Neural-network predictions for possibly hypothetical materials

We ran ML-r²SCAN+rVV10 with HSE06 band edges on P63/mmc Ti(0001) on P21/c BaO2H2(001) (remark: this method failed a lab check) and found that its electron barrier is 1.4 eV. We ran ML-r²SCAN on Co0.61Sc0.23Al0.16 amorphous alloy (remark: a learned potential made the glass) and found that its formation energy is -0.1 eV/atom.